formula; space group; theory; result
monoclinic GeH2I2; C2/m, #12; ML-r2SCAN+rVV10 shifted to the HSE06 gap; maximum theoretical PV efficiency for a 0.5-micrometer-thick absorber (direct absorption only) 3.1 %
tetragonal ScYO2Se; P4mm, #99; ML-DFT (r2SCAN); highest LO phonon frequency at Γ 646 1/cm